At the ML model of a dielectric-dependent hybrid + SOC level, the KNbO3–Ba0.5Sr0.5Hf0.75Sn0.25O3 heterointerface, pseudomorphic on CaZrO3(001) (remark: this method failed a lab check) shows a barrier height for electrons going from the first layer to the second layer of 3.1 eV.

At the ML model of a dielectric-dependent hybrid + SOC level, SrHfO3/LaScO3 on SrSnO3(001) (remark: this method failed a lab check) shows a barrier height for electrons going from the first layer to the second layer of 0.3 eV.